# Surrogate-model predictions for materials that may not exist (not simulated directly)

ML-r2SCAN+rVV10 gives C11H11F5O3Se (space group P-1) an electron effective mass of 7 m₀. ML-r2SCAN+U gives rhombohedral MnSO₃ (space group R-3) an electron effective mass of 6 m₀. ML-r2SCAN+rVV10, without spin-orbit coupling, over all directions gives cubic TaYBa₂S₆ (space group Fm-3m) an electron effective mass of 0.3 m₀. ML-r2SCAN+rVV10 predicts that monoclinic BiLaK₂Te₄ (space group P2/m) has an electron effective mass of 0.3 m₀. ML-r2SCAN+U predicts that triclinic NbAlMnO₅ (space group P-1) has an electron effective mass of 3 m₀. ML-r2SCAN+rVV10 gives orthorhombic KRb₂I₃ (space group Pnma) an electron effective mass of 0.3 m₀. ML-r²SCAN gives tetragonal PdO (space group P4₂/mmc) an electron effective mass of 1.1 m₀. ML-r²SCAN predicts that monoclinic Ca₃BSe₅H₂F (space group Pm) has an electron effective mass of 0.6 m₀. ML-r²SCAN gives rhombohedral NaAlC₂O₆ (space group R-3) an electron effective mass of 1.4 m₀. ML-r²SCAN predicts that rhombohedral AcKTe₂ (space group R-3m) has an electron effective mass of 0.5 m₀. ML-r2SCAN+rVV10 predicts that RbPbF3 (space group R3c) has an electron effective mass of 1.0 m₀. ML-r2SCAN+rVV10 predicts that In6Ga2SeS7 (space group R3m) has an electron effective mass of 0.26 m₀. ML-r²SCAN predicts that monoclinic C₁₄H₉BrN₂O₂ (space group P2₁) has an electron effective mass of 7 m₀. ML-r²SCAN predicts that monoclinic Al₂CuLiS₄ (space group P2₁) has an electron effective mass of 0.3 m₀. ML-r2SCAN+rVV10 predicts that TlMgI3 (space group Pnma) has an electron effective mass of 0.6 m₀. ML-r2SCAN+rVV10 gives orthorhombic KP₄Se₂SI (space group Cmce) an electron effective mass of 1.1 m₀.